Approximate values from a learned model for possibly hypothetical materials

Calculations on an Au(100) [Fm-3m] contact to SrCN2(01-12) [R-3m] with ML-r²SCAN+rVV10 with HSE06 band edges (remark: this method failed a lab check) yield an n-SBH of 2.86 eV. With ML-r²SCAN+rVV10 with HSE06 band edges, we obtain for a TmIn3(100) [Pm-3m] contact to InNbO4(010) [P2/c] (remark: this method failed a lab check; 4f levels left out) an n-SBH of 0.67 eV. With ML-r²SCAN+rVV10 with HSE06 band edges, we obtain for a Zn(0001) [P63/mmc] contact to Cu2ZnGeS4(001) [I-42m] (remark: this method failed a lab check) an n-SBH of 0.53 eV. With ML-r²SCAN+rVV10 with HSE06 band edges, we obtain for a Ba3SnO(100) [Pm-3m] contact to K2Se3(010) [Cmc21] (remark: this method failed a lab check) an n-SBH of 0.25 eV. Calculations on a ThP(100) [Fm-3m] contact to BN(110) [F-43m] with ML-r²SCAN+rVV10 with HSE06 band edges (remark: this method failed a lab check) yield an n-SBH of 2.06 eV. With ML-r²SCAN+rVV10 with HSE06 band edges, we obtain for Pm-3m FeNi3(100) on Cmcm Ta3N5(110) (remark: this method failed a lab check) an n-SBH of 0.34 eV. With ML-r²SCAN+rVV10 with HSE06 band edges, we obtain for a Mg(0001) [P63/mmc] contact to ZrSe3(001) [P21/m] (remark: this method failed a lab check) an n-SBH of 0.15 eV. Calculations on Im-3m W(110) on Cmc21 Sr2Nb2O7(010) with ML-r²SCAN+rVV10 with HSE06 band edges (remark: this method failed a lab check) yield an n-SBH of -0.05 eV. Calculations on P-62m Pd2Si(0001) on C2/c CaGa4O7(110) with ML-r²SCAN+rVV10 with HSE06 band edges (remark: this method failed a lab check) yield an n-SBH of 1.06 eV. With ML-r²SCAN+rVV10 with HSE06 band edges, we obtain for a ZrGe(110) [Pnma] contact to GdTaO4(001) [P2/c], fit 3 (remark: this method failed a lab check; 4f levels left out) an n-SBH of 1.08 eV. Calculations on a ZrAl3(101) [I4/mmm] contact to MgF2(101) [P42/mnm], fit 2 with ML-r²SCAN+rVV10 with HSE06 band edges (remark: this method failed a lab check) yield an n-SBH of 2.68 eV. With ML-r²SCAN+rVV10 with HSE06 band edges, we obtain for an AuSn(0001) [P63/mmc] contact to Bi4Ge3O12(100) [I-43d] (remark: this method failed a lab check) an n-SBH of 1.76 eV. With ML-r²SCAN+rVV10 with HSE06 band edges, we obtain for a Zr2Ni(101) [I4/mcm] contact to LiCl(100) [Fm-3m] (remark: this method failed a lab check) an n-SBH of 2.85 eV. Calculations on a Pt(110) [Fm-3m] contact to PbSe(100) [Fm-3m] with ML-r²SCAN+rVV10 with HSE06 band edges (remark: this method failed a lab check) yield an n-SBH of 0.00 eV. With ML-r²SCAN+rVV10 with HSE06 band edges, we obtain for Fm-3m ThSe(100) on Pnnm In4Se3(100) (remark: this method failed a lab check) an n-SBH of -0.17 eV. With ML-r²SCAN+rVV10 with HSE06 band edges, we obtain for a ScGe(001) [Cmcm] contact to Sb2Te3(0001) [R-3m] (remark: this method failed a lab check) an n-SBH of -0.31 eV.